Estimates, from a fitted model

# ML-estimated highest phonon frequency ω_max [cm^-1]; ML-estimated polycrystalline bulk modulus [GPa]; ML-estimated atomic volume Ω [Å³]; ML-estimated Debye temperature θ_D [kelvins]
W0.07V0.93S2 = 427 52 17.6 320
Ti₁₆Nb₄Pd₃ (C2/m, monoclinic) = 298 133 16.9 340
Sr₂Bi₂Se₂O₁₁ (P2₁/m, monoclinic) = 814 77 15.0 310
LaBr = 135 49.4 29 200
Li₂PtC₂ = 1855 70 13.3 340
SrIr₀.₈Pt₀.₂O₃ = 687 165 12.5 320
BaLa₂CuO₅ = 658 110 15.1 360
CsNaCrO₄ = 933 27.3 18.0 260
In₀.₁₆Ga₀.₈₄N = 720 180 12.0 570
YbCoP = 375 123 15.7 310
Ca₂ScFeO₅ = 724 131 12.7 520
K2LiSr(CN)6 = 2010 16.8 19.8 190
Ho2ZnO4 = 660 137 14.0 390
Nd₂MnZnO₆ = 653 169 11.6 410
Rb₂Mn₆CoP₂O₁₆ = 997 86 12.6 410
YCd₂Ge₂ (I4/mmm, tetragonal) = 222 69 22 270